Estimated by a model fitted to DFT

θ-Al2O3, complex of N at an interstitial site and Na substituting for Al at nearest-neighbour separation by ML-estimated HSE06 (remark: shallow levels aren't counted) => +1/0 level relative to the VBM 0.7 eV
monoclinic HfO2, C on Hf's site next to interstitial Li by surrogate HSE06 (remark: shallow levels aren't counted) => transition level for -3/-5 relative to the VBM 5.5 eV